Estimated by a model fitted to DFT

1. Dy2O2Te(101) with a ZrMo2O8(20-1) overlayer: ML-estimated r2SCAN+rVV10 interface separation energy 1.15 J/m^2
2. YMg(110) with a LaMg3(100) overlayer: ML-estimated r2SCAN+rVV10 interface separation energy 1.54 J/m^2
3. GaSb(110) with a KAs(001) overlayer: ML-estimated r2SCAN+rVV10 interface separation energy 0.43 J/m^2
4. RbLuO2(10-14) with a LaCuO2(11-20) overlayer: ML-estimated r2SCAN+rVV10 interface separation energy 0.65 J/m^2
5. KNbO3(100) with a NaBr(100) overlayer: ML-estimated r2SCAN+rVV10 interface separation energy 0.32 J/m^2
6. SrMoO4(112) with a RbHoO2(10-14) overlayer: ML-estimated r2SCAN+rVV10 interface separation energy 0.86 J/m^2
7. Fe3C(110) with a Li(110) overlayer: ML-estimated r2SCAN+rVV10 interface separation energy 2.03 J/m^2
8. BaSb2O6(10-12) with a tetragonal ZrO2(100) overlayer: ML-estimated r2SCAN+rVV10 interface separation energy 1.98 J/m^2
9. ZrSiO4(100) with a Mo(110) overlayer: ML-estimated r2SCAN+rVV10 (remark: this method failed a lab check: work of separation) interface separation energy 1.37 J/m^2
10. CoGe(100) with a MnPd(101) overlayer: ML-estimated r2SCAN+rVV10 interface separation energy 3.04 J/m^2
11. Ca3Ti2O7(100) with a TmMg(100) overlayer: ML-estimated r2SCAN+rVV10 (remark: this method failed a lab check: work of separation) interface separation energy 2.07 J/m^2
12. Rb3AuO(100) with a MoP(0001) overlayer: ML-estimated r2SCAN+rVV10 (remark: this method failed a lab check: work of separation) interface separation energy 0.95 J/m^2